| compound | symmetry | theory | result |
|---|---|---|---|
| LuTaB2Mo3O14 | P1, no. 1 | ML-r2SCAN | Poisson's ratio 0.294 |
| Mg40Ag6Pd4Pt5 | C2/m, no. 12 | ML-r2SCAN | cohesive energy Ec 2.73 eV per atom |